Estimates, from a fitted model

For each compound: ML-estimated thermal conductivity λ [W/(cm K)]; ML-estimated energy of formation [eV/atom]; ML-estimated Debye temperature θ_D [K]; ML-estimated incompressibility [GPa]; ML-estimated atomic volume Ω [Å³]
Ta4BaO11 = 0.0248 -3.2 304 173 13.2
LiY0.49Lu0.51F4 = 0.0417 -4.0 388 85 11.8
MoS1.02Se0.98 = 0.334 -0.9 284 53 18.8
Cd2.96Fe0.04Al2Si3O12H0.28 = 0.0324 -2.7 568 167 10.3
Fe2RbSb2 = 0.0224 -0.21 196 34.9 25
RuNaO3 = 0.063 -1.4 486 126 11.0
Al2SeO6 = 0.170 -2.3 770 188 9.6
Sc0.94Yb0.06BO3 = 0.154 -3.4 672 168 10.3
KLi3VBiSe6 = 0.0054 -1.0 182 26.0 24
PtFe9Ga2V2 = 0.083 -0.20 400 171 12.5
MgNaP = 0.0454 -0.77 432 42.5 21
SiAgTeF3 = 0.0073 -2.1 179 26.0 19.2
Ga11Gd3O21 = 0.0461 -2.6 456 148 12.0
Bi2CaSe4 = 0.0093 -0.8 190 43.5 28
Zr6Sn2Pd = 0.104 -0.62 294 111 22
Sn0.75Pb0.25Se = 0.0088 -0.45 195 44.4 27